Ti7WC8 [Fm-3m] by ML-PBEsol + spin-orbit coupling => ρ(300 K) 18.6 micro-ohm cm
LaCd [Pm-3m] by ML-PBEsol => ρ(300 K) 51 micro-ohm cm
LaSc3Co [Pm-3m] by ML-r2SCAN => ρ(300 K) 94 micro-ohm cm
LaHf7Si14GeRh16 [I4/mmm] by ML-r2SCAN => ρ(300 K) 42.6 micro-ohm cm
TiTc3 [Immm] by ML-PBEsol + spin-orbit coupling => ρ(300 K) 15.2 micro-ohm cm
SrPtSi2 [Cmcm] by ML-r2SCAN => ρ(300 K) 25.3 micro-ohm cm
Sm2NiN2 [P63/mmc] by ML-r2SCAN => ρ(300 K) 49 micro-ohm cm
Fe2Se3 (iron(III) selenide) [C2/m] by ML-r2SCAN => ρ(300 K) 132 micro-ohm cm
ScSi2C2 [P-3m1] by ML-r2SCAN => ρ(300 K) 14.7 micro-ohm cm
Sm3Te3PbSe3 [P42/mnm] by ML-PBEsol => ρ(300 K) 50 micro-ohm cm
HfN [P63/mmc] by ML-r2SCAN => ρ(300 K) 30.8 micro-ohm cm
LaZrPt6 [P4/mmm] by ML-PBEsol => ρ(300 K) 12.4 micro-ohm cm
Ba2Ni5Ga4 [Fmmm] by ML-r2SCAN => ρ(300 K) 48 micro-ohm cm
La60In9Ag5Ge6 [P4/mmm] by ML-PBEsol + spin-orbit coupling => ρ(300 K) 194 micro-ohm cm
Hf3Zr13Rh5 [Cm] by ML-PBEsol => ρ(300 K) 158 micro-ohm cm
Sc6Cr5B11C9 [Cm] by ML-r2SCAN => ρ(300 K) 78 micro-ohm cm
VMo3P2 [Immm] by ML-PBEsol => ρ(300 K) 40.3 micro-ohm cm
Zr4C3 [C2/m] by ML-r2SCAN => ρ(300 K) 28.2 micro-ohm cm
Sc2MgGe2 [P4/mbm] by ML-r2SCAN => ρ(300 K) 31.2 micro-ohm cm
PdAlTc2 [Fm-3m] by ML-r2SCAN => ρ(300 K) 31.1 micro-ohm cm
Sc2GeN [R-3m] by ML-r2SCAN => ρ(300 K) 23.8 micro-ohm cm
CuGa [C2/m] by ML-r2SCAN => ρ(300 K) 7.0 micro-ohm cm
Tm2CdBiPd2 [P63mc] by ML-r2SCAN => ρ(300 K) 48 micro-ohm cm
CrCo2Zn [P4/mmm] by ML-PBEsol + spin-orbit coupling => ρ(300 K) 31.3 micro-ohm cm